Surrogate-model predictions for possibly hypothetical materials (not first-principles results).

| Compound | Symmetry | Method | Debye temperature [K] |
|---|---|---|---|
| EuGa10Fe2Ag6 | P4/mmm | ML-r²SCAN | 242 |
| CaTi5O11 | Pnma | ML-r²SCAN | 637 |
| Ge4Ni6PdY2 | R-3m | ML-r²SCAN | 335 |
| Cs2ORhSe5 | Cmcm | ML-r²SCAN+rVV10 | 147 |
| SiSnTi | Cmcm | ML-r²SCAN | 404 |
| Ca2CuP3Zn4 | P-4m2 | ML-r²SCAN | 368 |
| Al3Cu2Ru | P6_3/mmc | ML-r²SCAN | 485 |
| As2GeNi4P3 | P4mm | ML-r²SCAN | 412 |
| O6Sc2SnZn | R3 | ML-r²SCAN | 531 |
| LuTi6V6 | P6/mmm | ML-r²SCAN | 305 |
| AuAsSe | P1 | ML-r²SCAN | 171 |
| Hf6Al8In3FeRh6 | P6/mmm | ML-r²SCAN | 353 |
| BBa2GePd6 | R-3m | ML-r²SCAN | 212 |
| OTi3Zr3 | Fd-3m | ML-r²SCAN | 393 |
| F8MgZn3 | Cm | ML-r²SCAN | 364 |
| Au2CaEr2Ge3Ru | P4/mmm | ML-r²SCAN | 268 |
| CuInMgPt | F-43m | ML-r²SCAN | 242 |
| GaNi4Ti3 | P4/mmm | ML-r²SCAN | 349 |
| Al3Au3Y4 | Pbam | ML-r²SCAN | 266 |
| Co6Cr5Mn | Immm | ML-r²SCAN | 524 |
| Au3K7 | P6_3mc | ML-r²SCAN | 114 |
| Al8Sc3Y | P3m1 | ML-r²SCAN | 581 |
| La6SnS4 | Cmcm | ML-r²SCAN+rVV10 | 260 |
| Pr3Si2O8F | C2/c | ML-r²SCAN | 444 |